formula	symmetry	functional	predicted band gap [eV]
SrMo2O6	P4/mmm	ML-r2SCAN meta-GGA	0.00
monoclinic CaLaO₂(O₂)	#8	ML-r2SCAN+rVV10	0.22